According to ML-DFT-r2SCAN, amorphous SiYTaOx (Si:Y:Ta = 84:11:5) (remark: a learned potential made the glass) has a per-atom formation energy of -3.00 eV per atom.
According to ML-DFT-r2SCAN, amorphous ScTaSiOx (Sc:Ta:Si = 47:32:21) (remark: a learned potential made the glass) has a predicted energy gap including band tails of 3.94 eV.